Compound & Functional & Remark & Result \\
\hline
W(Fe) alloy at 650 K & ML-r2SCAN meta-GGA & - & free energy of segregation to grain boundaries -0.91 eV \\
β-Al0.5In0.25Ga1.25O3–β-Al1.5Ga0.5O3 heterointerface on β-AlGaO3(−201) & an ML model of a dielectric-dependent hybrid + spin-orbit coupling & this method failed a lab check & electron barrier from the first layer into the second 1.04 eV \\